Learned estimates of DFT results for known or invented materials:

ML-r2SCAN+rVV10 gives amorphous Sr62Mo38 at 2.757 g/cm³ (remark: a learned potential made the glass) a Young's modulus E of 43 GPa.

ML-r²SCAN gives amorphous Ni65B23Fe12 (remark: a learned potential made the glass; the modulus is about 15% above a fully relaxed glass's) a Young's modulus E of 144 GPa.

ML-r2SCAN+rVV10 predicts that amorphous 63.9SrO-19Al2O3-17Nb2O5 (mol%) (remark: a learned potential made the glass) has a Young's modulus E of 67 GPa.

ML-r2SCAN+rVV10 gives amorphous 55.5SnO2-25.1SiO2-14.7ZrO2-4.7Al2O3 (mol%) (remark: a learned potential made the glass) a Young's modulus E of 109 GPa.

ML-r2SCAN+rVV10 gives amorphous 50WO3-46HfO2-4SrO (mol%) (remark: a learned potential made the glass) a Young's modulus E of 61 GPa.

ML-r2SCAN+rVV10 predicts that amorphous 37.4GeO2-29.7ZnO-23.1SiO2-9.9Ga2O3 (mol%) (remark: a learned potential made the glass) has a Young's modulus E of 72 GPa.

ML-r2SCAN+rVV10 gives a-Ge18Se69Y13 (remark: a learned potential made the glass) a Young's modulus E of 20 GPa.

ML-r2SCAN+rVV10 gives amorphous C67B28Si5 at 2.836 g/cm³ (remark: a learned potential made the glass) a Young's modulus E of 440 GPa.

ML-r2SCAN+rVV10 predicts that a-Y0.36Al0.33In0.31O0.6N0.6 (remark: a learned potential made the glass) has a Young's modulus E of 118 GPa.

ML-r2SCAN+rVV10 predicts that amorphous Si90Hf10 oxide (remark: a learned potential made the glass) has a Young's modulus E of 69 GPa.

ML-r2SCAN+rVV10 predicts that amorphous 74.6SiO2-13La2O3-12.4ZrO2 (mol%) (remark: a learned potential made the glass) has a Young's modulus E of 73 GPa.

ML-r2SCAN+rVV10 predicts that amorphous 52.7Ta2O5-36.6SnO2-10.7SiO2 (mol%) (remark: a learned potential made the glass) has a Young's modulus E of 96 GPa.

ML-r2SCAN+rVV10 predicts that amorphous 68.7Ga2O3-15.7SnO2-10.4ZnO-5.2In2O3 (mol%) (remark: a learned potential made the glass) has a Young's modulus E of 120 GPa.

ML-r2SCAN+rVV10 predicts that amorphous Ta50La26Al13B11 oxide (remark: a learned potential made the glass) has a Young's modulus E of 86 GPa.

ML-r2SCAN+rVV10 predicts that a-Zr49B42H9 (2.261 g/cm3) (remark: a learned potential made the glass) has a Young's modulus E of 163 GPa.

ML-r2SCAN+rVV10 predicts that amorphous 55ZnO-24WO3-21SiO2 (mol%) (remark: a learned potential made the glass) has a Young's modulus E of 61 GPa.

ML-r2SCAN+rVV10 predicts that amorphous Si72H28 at 2.433 g/cm³ (remark: a learned potential made the glass) has a Young's modulus E of 113 GPa.

ML-r2SCAN+rVV10 gives amorphous B22S78 (remark: a learned potential made the glass) a Young's modulus E of 13 GPa.

ML-r2SCAN+rVV10 gives a-Si19B67H14 (2.495 g/cm3) (remark: a learned potential made the glass) a Young's modulus E of 249 GPa.

ML-r²SCAN predicts that Fe68Y23Co9 amorphous alloy (remark: a learned potential made the glass; the modulus is about 15% above a fully relaxed glass's) has a Young's modulus E of 85 GPa.

ML-r2SCAN+rVV10 predicts that amorphous La80As20 oxide (remark: a learned potential made the glass) has a Young's modulus E of 74 GPa.

ML-r2SCAN+rVV10 gives amorphous 90Ta2O5-10La2O3 (mol%) (remark: a learned potential made the glass) a Young's modulus E of 88 GPa.

ML-r2SCAN+rVV10 predicts that a-Sb33Ge36Si4S27 (remark: a learned potential made the glass) has a Young's modulus E of 39 GPa.

ML-r2SCAN+rVV10 gives amorphous 82.1ZnO-15.4WO3-2.6Ga2O3 (mol%) (remark: a learned potential made the glass) a Young's modulus E of 77 GPa.